{"formula": "LaCo2Sb2", "sg": "I4/mmm", "case": "(110) surface", "xc": "ML-r²SCAN", "surface energy [J/m^2]": 0.85}